Values estimated by a neural network for possibly hypothetical materials:

- amorphous Al19Se66S15: ML-r²SCAN (remark: a learned potential made the glass) static k value 8
- Hf2Ga3/AlGaN2(0001) Schottky contact: ML-r²SCAN with HSE06 band edges (remark: this method failed a lab check) ΦBn 1.0 eV